Machine-learning estimates, not calculations

[ML-estimated r2SCAN+rVV10] BiOI(001) covered by CuBr(100): work of separation = 0.38 J/m²
[ML-estimated r2SCAN+rVV10] MnF2(100) covered by Nb2Se(001) (remark: this method failed a lab check: work of separation): work of separation = 0.88 J/m²
[ML-estimated r2SCAN+rVV10] P63/mmc MoSe2(0001) on I4/mmm K2MgH4(001): work of separation = 0.29 J/m²
[ML-estimated r2SCAN+rVV10] Hf2Si(001) covered by BaNbO3(100): work of separation = 3.15 J/m²
[ML-estimated r2SCAN+rVV10] Ni(100) covered by Sb(01-15): work of separation = 2.53 J/m²
[ML-estimated r2SCAN+rVV10] AlInP2(100) [zincblende (110)] covered by Pb2ZrTiO6(110) [perovskite (100)]: work of separation = 1.41 J/m²
[ML-estimated r2SCAN+rVV10] CoAl2O4(111) covered by In(101) (remark: this method failed a lab check: work of separation): work of separation = 1.18 J/m²
[ML-estimated r2SCAN+rVV10] TiRe(111) covered by Cr(111): work of separation = 6.52 J/m²
[ML-estimated r2SCAN+rVV10] trigonal La2O3(01-11) covered by SrZn2P2(0001): work of separation = 1.07 J/m²
[ML-estimated r2SCAN+rVV10] CaMg2As2(0001) covered by Ti5Si3(0001) (remark: this method failed a lab check: work of separation): work of separation = 2.23 J/m²
[ML-estimated r2SCAN+rVV10] P42/mnm SnO2(101) on Fdd2 Sr3P4(010): work of separation = 1.54 J/m²
[ML-estimated r2SCAN+rVV10] I-42m Zr3GeO8(001) on F-43m LiZnN(110): work of separation = 1.19 J/m²